Na2PbIn2O6 in C2/m | ML-r2SCAN meta-GGA | bulk modulus: 76 GPa
Be8AuGe7N16 in P1 | ML-r2SCAN meta-GGA | bulk modulus: 206 GPa
MnIn3CoIr2Au8 in F-43m | ML-r2SCAN meta-GGA | bulk modulus: 148 GPa
PdIrB2 in P-6m2 | ML-r2SCAN meta-GGA | bulk modulus: 262 GPa
Ca2YNi9 in R-3m | ML-r2SCAN meta-GGA | bulk modulus: 126 GPa
WO2F2 in C2/c | ML-r²SCAN+rVV10 | bulk modulus: 35 GPa
La12InCo2Si10C in P3m1 | ML-r2SCAN meta-GGA | bulk modulus: 64 GPa
MoOBr in P-6m2 | ML-r2SCAN meta-GGA | bulk modulus: 43 GPa
Li8Ti3Mn2FeSO18 in P2_1/c | ML-r²SCAN+U | bulk modulus: 116 GPa
V4O5F7 in P1 | ML-r²SCAN+U | bulk modulus: 39 GPa
CsU3O9 in P6/mmm | ML-r2SCAN meta-GGA | bulk modulus: 127 GPa
YN2Al2 in P4/nmm | ML-r2SCAN meta-GGA | bulk modulus: 159 GPa